ML-r2SCAN+rVV10 with HSE06 band edges gives SrN2O6(100) deposited on CuGaS2(110) an Ev(SrN2O6) - Ev(CuGaS2) of -4.09 eV.
ML-r2SCAN+rVV10 with HSE06 band edges predicts that CsO(010) deposited on InGaO3(10-12) has an Ev(CsO) - Ev(InGaO3) of 2.89 eV.
ML-r2SCAN+rVV10 with HSE06 band edges predicts that Ta3N5(110) deposited on BaSnO3(100) has an Ev(Ta3N5) - Ev(BaSnO3) of 1.73 eV.
ML-r2SCAN+rVV10 with HSE06 band edges predicts that CaMg2As2(0001) deposited on RuAs2(010) has an Ev(CaMg2As2) - Ev(RuAs2) of 0.36 eV.
ML-r2SCAN+rVV10 with HSE06 band edges predicts that Imma NiFe2O4(100) [spinel (110)] on F-43m BeS(110) has an Ev(NiFe2O4) - Ev(BeS) of -0.22 eV.
ML-r2SCAN+rVV10 with HSE06 band edges gives CsF(100) deposited on Pr2O2Se(0001) (remark: 4f levels left out) an Ev(CsF) - Ev(Pr2O2Se) of -4.15 eV.
ML-r2SCAN+rVV10 with HSE06 band edges gives Nd2O2Se(0001) deposited on CaMg2Bi2(0001) (remark: 4f levels left out) an Ev(Nd2O2Se) - Ev(CaMg2Bi2) of -2.41 eV.
ML-r2SCAN+rVV10 with HSE06 band edges predicts that P-4m2 InGaAs2(100) [zincblende (110)] on P42/mnm NiF2(100) has an Ev(InGaAs2) - Ev(NiF2) of 3.43 eV.